formula	space group	theory	elastic constant C44 [GPa]
Mn2Al2Fe4Cu9GeRh18	R3m, No. 160	ML-DFT-r2SCAN	83
La3Cu4Zn4	P-6	ML-DFT-r2SCAN	24
CoNi6Zn	P4/mmm	ML-DFT-r2SCAN	140
Pt5In5Mg11La3	Pmma, No. 51	ML-DFT-r2SCAN	36
Y2Al16In12Cu3	P4/mmm	ML-DFT-r2SCAN	22
Bi2ZrDy	R-3m, No. 166	ML-r2SCAN+rVV10	56
Rh3Y2Ca2	I-4m2, No. 119	ML-DFT-r2SCAN	22
Ru2NiNa3	P4/mmm, No. 123	ML-DFT-r2SCAN	9
NiLa2CaSr	P4/mmm, No. 123	ML-DFT-r2SCAN	15
CrInSb3	Pbcm, No. 57	ML-r2SCAN+rVV10	24
Hf11PdN16	P2, No. 3	ML-DFT-r2SCAN	94
Sn3Pt2CuY3	P-62m, No. 189	ML-DFT-r2SCAN	63